Surrogate-model predictions

hafnon (HfSiO4), first-neighbour pair formed by the Mn-on-Hf substitution and Sn at a site normally held by Si by ML-HSE06 (remark: shallow levels aren't counted) → 0/-1 level, VBM-referenced 2.57 eV
Hf0.5Zr0.5O2 in hafnia's polar orthorhombic form, with Hf and Zr in alternate (001) planes, nearest-neighbor pair of selenium on the oxygen site and phosphorus in place of one zirconium atom by ML-predicted HSE06 (remark: shallow levels aren't counted) → position of the +5/+3 level above the VBM 1.23 eV